Q: What does ML-r2SCAN give for Ba4Nb3O10 (space group I4/mmm, no. 139)?
A: The phonon band centre is 289 cm^-1.

Q: What does ML-r2SCAN give for Sr3MgO4 (space group Cmmm, no. 65)?
A: The hole polaron effective mass is 4.8 m_0.

Q: What does ML-r2SCAN give for Y2Au3Zn (space group Pmm2, no. 25)?
A: The elastic stiffness constant C66 is 30.7 GPa.

Q: What does ML-r2SCAN give for Y2Cu4SnGe3 (space group P-4m2)?
A: The interband ε2 averaged over 800–2500 nm is 27.6.

Task: estimate the ML-r2SCAN+U result for BaCoMgO6 (space group P2_1, no. 4).
Answer: Debye temperature from the mean phonon frequency 685 K

Q: What does ML-r2SCAN give for NiPd2Ga6 (space group P-31m, no. 162)?
A: The ε′(633 nm) is -7.7.

Q: What does ML-r2SCAN+rVV10 shifted to the HSE06 gap give for ordered K0.5Na0.5Cl (space group R-3m, no. 166)?
A: The index of refraction n for 589 nm light is 1.58.

Task: estimate the ML-r2SCAN+U result for ScFeGe2O6 (space group R-3, no. 148).
Answer: volume magnetization μ0M 0.002 T

Task: estimate the ML-r2SCAN result for Hf13Al2 (space group P-1, no. 2).
Answer: ωp,min 1.71 eV

Task: estimate the ML-r2SCAN result for Sc8P3NTe4 (space group P-3m1, no. 164).
Answer: width of the photon-energy range with hyperbolic dispersion 0.228 eV

Task: estimate the ML-r2SCANh result for Cu16Ca7ZnSe8S32 (space group Cm).
Answer: total magnetic moment per atom 0.000 Bohr magnetons per atom

Task: estimate the ML-r2SCAN result for V3InPt2S12N6 (space group Ama2).
Answer: estimated volumetric deformation potential of the energy gap 1.70 eV